Estimates only: a machine-learned model predicted what each named method would give, and no value below is a calculation or measurement. Some random noise has been added.

Result for W on Ge(001) with O at an interstitial site at the interface (remark: an idealized interface), ML-estimated r²SCAN level, segregation energy per dopant atom: -0.66 eV.
Within ML-estimated r²SCAN, the interfacial dopant segregation energy for a substitutional Ga atom at the interface that Ge(001) forms with Ni3Si (Cu3Au type) (remark: an idealized interface) comes to about -0.6 eV.
The relaxed work of separation that ML-estimated r²SCAN assigns to the Ir(111)/B-type pentoxide-structured Nb2O5(110) junction incorporating 2.7 atoms/nm² of S (remark: not checked against measurements) is 0.2 J m⁻².
For the CuAu(101)/B-terminated aluminium diboride-structured NbB2(0001) stack with O at 4.0 atoms per nm² between the layers (remark: not checked against measurements), the ML-estimated r²SCAN interfacial work of separation (both surfaces relaxed, impurity retained by the one that binds it more strongly) is 0.89 J m⁻².
The binding energy (positive if they attract) (between neutral defects) obtained with ML-estimated HSE for Cl incorporated on the As sublattice paired with an interstitial Nb atom (Cl_{As}–Nb_{i}) in CuAu-type In0.5Ga0.5As (ordered alloy structure) is 0.7 eV.
The ML-estimated HSE defect-pair binding energy (all species neutral, positive for attraction) for MoTe2 monolayer containing the Li adatom and the Be_Te substitutional defect as nearest neighbours is 1.29 eV.
The ML-estimated HSE interstitial-to-cluster binding energy for the Ta_i defect added to the Se4V complex in Si (remark: all defects neutral) is about 0.5 eV.
Note on Ba on Si's site next to interstitial Cu in diamond cubic Si (Fd-3m): binding energy (positive if they attract) (between neutral defects) with ML-estimated HSE is 2.3 eV.
Evaluating the Eb for neutral defects (energy cost of separating the pair) for a Pt–O defect pair (Pt_Ge–O_i) in zinc-blende Si0.5Ge0.5 (F-43m, No. 216, chemically ordered alloy) with ML-estimated HSE gives 0.6 eV.
Based on ML-estimated r²SCAN, the segregation energy (dopant energy at the best interface site minus that inside the semiconductor) for the YIn3/Si(110) interface with Ta at an interstitial site (remark: an idealized interface) is estimated at -1.6 eV.
Density functional theory with ML-estimated r²SCAN puts the interface segregation energy (referenced to the dopant inside the semiconductor, negative if the best interface site attracts it) for interstitial Pt at the Zr3Si2/Ge(110) interface (remark: an idealized interface) at -2.64 eV.
Note that the ML-estimated HSE pairing energy for neutral pair from neutral constituents (isolated defects minus complex) for the Pd_{i}-La_{Ge} complex in diamond-cubic Ge is about 2.0 eV.
At the ML-estimated r²SCAN level, the best-site segregation energy for an interface between Sn and Si(110) containing the C interstitial (remark: an idealized interface) is -1.56 eV.
Evaluating the interface segregation energy for an interstitial Pd atom where PdGa (relaxed from COD 8103055) meets Si(110) (remark: an idealized interface) with ML-estimated r²SCAN gives -1.49 eV.
Note on Mg on C's site next to interstitial Ru in C (Fd-3m): Eb (neutral pair from neutral constituents, energy released on pairing) with ML-estimated HSE is 8.2 eV.
The ML-estimated HSE number for the complex binding energy (neutral defects, positive = bound) of Mo incorporated on the Si sublattice paired with vanadium incorporated on the Si sublattice in 3C-silicon carbide is 2.2 eV.
